Predictions of a model fitted to DFT for possibly hypothetical materials

a-Ir0.36Si0.64 (2.551 g/cc) was studied in ML-r²SCAN+rVV10 (remark: a learned potential made the glass), where its modulus of elasticity in tension equals 161 GPa.
Ru in Ir at 650 K was studied in ML-r²SCAN, where its intergranular segregation free energy equals -0.07 eV.
Within ML-r²SCAN, amorphous Sn43Zn31Ti16Ga10 oxide (remark: a learned potential made the glass) is found to have a static relative permittivity of 15.9.
An isolated Ga impurity in W in Pm-3n, No. 223 was studied in ML-r²SCAN, where its solution enthalpy referenced to the pure solute element equals 0.50 eV.
Within ML-r²SCAN, FeCo4Ni in P4/mmm, No. 123 is found to have an unscreened plasma frequency of 6.96 eV.
Within ML-HSE06 + SOC, the interface of GaAs0.8125Sb0.1875 with Cd0.0625Mg0.9375Se, pseudomorphic on InP(110) (remark: this method failed a lab check) is found to have a conduction band lineup (second layer measured from the first layer) of 0.76 eV.
the interface of Zn0.375Cd0.625Se with In0.9375Ga0.0625As0.4375P0.5625, pseudomorphic on InP(001) was studied in ML-HSE06 + SOC (remark: this method failed a lab check), where its valence band lineup (first layer measured from the second layer) equals -0.59 eV.
Ta2AlC in contact with 6H-SiC(000-1) was studied in ML-r²SCAN with HSE06 band edges (remark: this method failed a lab check), where its barrier height Φ_Bn equals 0.14 eV.
Y2Pd3Ga5 in Ibam, No. 72 was studied in ML-r²SCAN, where its predicted energy band gap equals 0.00 eV.
Within ML-HSE, the (01-15) face of Cs2SrCr2O8 in R-3m, No. 166 (from the bulk band edges) is found to have an IP of 7.70 eV.
Within ML-r²SCAN, a neutral Y vacancy in Y2MnRh3 in R-3m (Y-rich) is found to have a ΔE_f of 3.17 eV.
tin selenide monolayer on a titanium nitride (110) electrode was studied in ML-r²SCAN+rVV10 with HSE06 band edges (remark: this method failed a lab check), where its barrier height Φ_Bn equals 0.80 eV.